Machine-learning estimates for materials that may not exist

At the ML-HSE06 level, amorphous Ga₀.₆₃Ti₀.₃₇O₀.₈₆N₀.₅₅ (remark: a learned potential made the glass) shows an estimated bandgap energy with band tails included of 3.14 eV.
At the ML-HSE06 level, amorphous Si₀.₄₁Al₀.₃₃Ta₀.₂₆O₁.₇₉N₀.₁₁ (remark: a learned potential made the glass) shows an estimated bandgap energy with band tails included of 4.37 eV.
According to ML-r²SCAN, amorphous SiO₂-La₂O₃-Al₂O₃ (molar ratio 85.1:10.9:4) (remark: a learned potential made the glass) has an estimated bandgap energy with band tails included of 4.48 eV.
At the ML-r²SCAN level, amorphous Al₀.₅₅Si₀.₄₅O₁.₃N₀.₂₈ (remark: a learned potential made the glass) shows an estimated bandgap energy with band tails included of 3.64 eV.
According to ML-r²SCAN+D3, amorphous Se₃₁As₂₈Te₂₅Si₁₄Sb₂ (remark: a learned potential made the glass) has an estimated energy gap excluding band tails of 1.47 eV.
According to ML-HSE06, amorphous SiO₂-Al₂O₃-Sc₂O₃ (molar ratio 57.1:27.9:15) (remark: a learned potential made the glass) has an estimated bandgap energy with band tails included of 5.58 eV.
At the ML-HSE06 level, amorphous S₅₂Ga₂₆Ge₁₆Si₆ (remark: a learned potential made the glass) shows an estimated energy gap excluding band tails of 2.47 eV.
At the ML-r²SCAN level, amorphous Ta70Al18Mg12 oxide (remark: a learned potential made the glass) shows an estimated bandgap energy with band tails included of 3.69 eV.
According to ML-HSE06, amorphous Al17Ga6Se35As42 (remark: a learned potential made the glass) has an estimated energy gap excluding band tails of 2.20 eV.
At the ML-r²SCAN+D3 level, amorphous S₄₀Ge₃₃Si₂₇ (remark: a learned potential made the glass) shows an estimated energy gap excluding band tails of 1.61 eV.
According to ML-HSE06, amorphous S₆₁As₂₃Ge₁₆ (remark: a learned potential made the glass) has an estimated energy gap excluding band tails of 2.90 eV.
According to ML-r²SCAN, amorphous Si₀.₇₄Al₀.₂₆O₁.₂₇N₀.₄ (remark: a learned potential made the glass) has an estimated bandgap energy with band tails included of 3.91 eV.
According to ML-r²SCAN+D3, amorphous As29Sb12Si7Se52 (remark: a learned potential made the glass) has an estimated energy gap excluding band tails of 1.70 eV.
According to ML-r²SCAN, amorphous SiO₂-Y₂O₃-Al₂O₃ (molar ratio 60.1:23.1:16.8) (remark: a learned potential made the glass) has an estimated bandgap energy with band tails included of 4.61 eV.
According to ML-HSE06, amorphous SiO₂-Ta₂O₅ (molar ratio 88.3:11.7) (remark: a learned potential made the glass) has an estimated bandgap energy with band tails included of 5.49 eV.
At the ML-HSE06 level, amorphous SiO₂-La₂O₃ (molar ratio 85.7:14.3) (remark: a learned potential made the glass) shows an estimated bandgap energy with band tails included of 5.82 eV.
At the ML-r²SCAN level, amorphous SiO₂-Ta₂O₅ (molar ratio 87.6:12.4) (remark: a learned potential made the glass) shows an estimated bandgap energy with band tails included of 4.30 eV.
At the ML-HSE06 level, amorphous Sb₅₅S₃₄Se₆Ga₅ (remark: a learned potential made the glass) shows an estimated energy gap excluding band tails of 1.53 eV.
At the ML-r²SCAN level, amorphous La44Si38Y18 oxide (remark: a learned potential made the glass) shows an estimated bandgap energy with band tails included of 4.46 eV.
According to ML-HSE06, amorphous Te₀.₈₆Ta₀.₁₄O₁.₀₈N₀.₆₆ (remark: a learned potential made the glass) has an estimated bandgap energy with band tails included of 2.54 eV.
According to ML-r²SCAN+D3, amorphous Se₆₆Ge₂₂As₁₂ (remark: a learned potential made the glass) has an estimated energy gap excluding band tails of 1.78 eV.
According to ML-HSE06, amorphous S₆₂Te₁₄Ge₁₂As₁₂ (remark: a learned potential made the glass) has an estimated energy gap excluding band tails of 2.39 eV.
At the ML-HSE06 level, amorphous Sb72La28 oxide (remark: a learned potential made the glass) shows an estimated bandgap energy with band tails included of 3.92 eV.
According to ML-HSE06, amorphous As₄₇Se₄₄S₅Sb₄ (remark: a learned potential made the glass) has an estimated energy gap excluding band tails of 2.06 eV.